Surrogate-model predictions

| Crystal | Functional | Remark | Work of separation [J/m²] |
|---|---|---|---|
| hexagonal NiAs(10-11) grown on orthorhombic Cu2SnTe3(010) | ML-r2SCAN+rVV10 | - | 1.2 |
| cubic NaCl(100) grown on cubic CuCl(100) | ML-r2SCAN+rVV10 | - | 0.42 |
| I4/mcm Ir3Si(101) on Pnma GdGaO3(110) | ML-r2SCAN+rVV10 | this method failed a lab check: work of separation | 1.89 |
| fcc Ni(100) grown on orthorhombic Ca2Ge(001) | ML-r2SCAN+rVV10 | this method failed a lab check: work of separation | 2.49 |